CsHgScTe3 [Cmcm], (131) surface; ML-RPBE; Ead of H using RPBE: 0.92 eV
Cr₂Po₄Br(131) slab [Cmcm]; ML-r2SCAN+rVV10; surface energy γ: 0.41 J/m2